{"compound": "amorphous Ga0.82Mg0.18Ox", "method": "ML-r²SCAN+rVV10", "remark": "a learned potential made the glass", "mass density ρm [g/cm3]": 4.88}
{"compound": "amorphous Ge55Te24Se21", "method": "ML-r²SCAN+rVV10", "remark": "a learned potential made the glass", "mass density ρm [g/cm3]": 5.20}
{"compound": "amorphous Hf73Ba22Mo5 oxide", "method": "ML-r²SCAN+rVV10", "remark": "a learned potential made the glass", "mass density ρm [g/cm3]": 8.00}
{"compound": "amorphous Ta0.71Hf0.12Ti0.09Ga0.08O2.31", "method": "ML-r²SCAN+rVV10", "remark": "a learned potential made the glass", "mass density ρm [g/cm3]": 7.31}
{"compound": "amorphous Si18Te59S23", "method": "ML-r²SCAN+rVV10", "remark": "a learned potential made the glass", "mass density ρm [g/cm3]": 4.32}
{"compound": "amorphous Sb0.45Te0.38Si0.17", "method": "ML-r²SCAN+rVV10", "remark": "a learned potential made the glass", "mass density ρm [g/cm3]": 5.37}
{"compound": "amorphous Ti0.77Zn0.23Ox", "method": "ML-r²SCAN+rVV10", "remark": "a learned potential made the glass", "mass density ρm [g/cm3]": 4.24}
{"compound": "amorphous Co83Zr12P5", "method": "ML-DFT-r2SCAN", "remark": "a learned potential made the glass", "mass density ρm [g/cm3]": 8.35}
{"compound": "amorphous Si0.88P0.08La0.04Ox", "method": "ML-r²SCAN+rVV10", "remark": "a learned potential made the glass", "mass density ρm [g/cm3]": 2.41}
{"compound": "amorphous Co0.63Y0.28B0.09", "method": "ML-DFT-r2SCAN", "remark": "a learned potential made the glass", "mass density ρm [g/cm3]": 6.62}
{"compound": "amorphous B0.53Co0.47", "method": "ML-DFT-r2SCAN", "remark": "a learned potential made the glass", "mass density ρm [g/cm3]": 7.14}
{"compound": "amorphous Al4Te91Si5", "method": "ML-r²SCAN+rVV10", "remark": "a learned potential made the glass", "mass density ρm [g/cm3]": 5.45}
{"compound": "amorphous As38Ge23Te24Se15", "method": "ML-r²SCAN+rVV10", "remark": "a learned potential made the glass", "mass density ρm [g/cm3]": 4.97}
{"compound": "amorphous Si0.56La0.44O1.78", "method": "ML-r²SCAN+rVV10", "remark": "a learned potential made the glass", "mass density ρm [g/cm3]": 4.40}
{"compound": "amorphous zirconium barium aluminum oxynitride (Zr0.74Ba0.18Al0.08O0.853N0.618)", "method": "ML-r²SCAN+rVV10", "remark": "a learned potential made the glass", "mass density ρm [g/cm3]": 5.28}
{"compound": "amorphous Fe64B28Nb8", "method": "ML-DFT-r2SCAN", "remark": "a learned potential made the glass", "mass density ρm [g/cm3]": 7.34}
{"compound": "amorphous Se0.49Ge0.4Te0.11", "method": "ML-r²SCAN+rVV10", "remark": "a learned potential made the glass", "mass density ρm [g/cm3]": 4.64}
{"compound": "amorphous Ta0.62Ba0.17Hf0.13Zr0.08O2.14", "method": "ML-r²SCAN+rVV10", "remark": "a learned potential made the glass", "mass density ρm [g/cm3]": 7.37}
{"compound": "amorphous hafnium aluminum oxynitride (Hf0.51Al0.49O1.009N0.497)", "method": "ML-r²SCAN+rVV10", "remark": "a learned potential made the glass", "mass density ρm [g/cm3]": 7.12}
{"compound": "amorphous Hf0.64W0.36O2.36", "method": "ML-r²SCAN+rVV10", "remark": "a learned potential made the glass", "mass density ρm [g/cm3]": 7.63}
{"compound": "amorphous Ta0.47Ti0.31Ge0.22O2.23", "method": "ML-r²SCAN+rVV10", "remark": "a learned potential made the glass", "mass density ρm [g/cm3]": 5.83}
{"compound": "amorphous silicon strontium barium oxynitride (Si0.82Sr0.11Ba0.07O0.56N0.84)", "method": "ML-r²SCAN+rVV10", "remark": "a learned potential made the glass", "mass density ρm [g/cm3]": 3.27}
{"compound": "amorphous Si0.76B0.22Ca0.02Ox", "method": "ML-r²SCAN+rVV10", "remark": "a learned potential made the glass", "mass density ρm [g/cm3]": 2.13}
{"compound": "amorphous silicon aluminum oxynitride (Si0.89Al0.11O0.416N1.019)", "method": "ML-r²SCAN+rVV10", "remark": "a learned potential made the glass", "mass density ρm [g/cm3]": 2.93}
{"compound": "amorphous Ca41Sb17Te42", "method": "ML-r²SCAN+rVV10", "remark": "a learned potential made the glass", "mass density ρm [g/cm3]": 4.46}
{"compound": "amorphous Sr0.5Zr0.23Al0.2Ge0.07O1.4", "method": "ML-r²SCAN+rVV10", "remark": "a learned potential made the glass", "mass density ρm [g/cm3]": 4.39}
{"compound": "amorphous hafnium aluminum oxynitride (Hf0.81Al0.19O1.457N0.298)", "method": "ML-r²SCAN+rVV10", "remark": "a learned potential made the glass", "mass density ρm [g/cm3]": 8.80}
{"compound": "amorphous Ba49Zr26Al14In11 oxide", "method": "ML-r²SCAN+rVV10", "remark": "a learned potential made the glass", "mass density ρm [g/cm3]": 5.20}
{"compound": "amorphous Hf0.38Ge0.35Al0.27O1.86", "method": "ML-r²SCAN+rVV10", "remark": "a learned potential made the glass", "mass density ρm [g/cm3]": 6.13}
{"compound": "amorphous Hf₂₃.₅Al₁₃.₂O₅₆.₃N₇", "method": "ML-r²SCAN+rVV10", "remark": "a learned potential made the glass", "mass density ρm [g/cm3]": 7.80}
{"compound": "amorphous Se0.72Zr0.28", "method": "ML-r²SCAN+rVV10", "remark": "a learned potential made the glass", "mass density ρm [g/cm3]": 4.98}
{"compound": "amorphous Hf0.47Si0.37Te0.16Ox", "method": "ML-r²SCAN+rVV10", "remark": "a learned potential made the glass", "mass density ρm [g/cm3]": 5.88}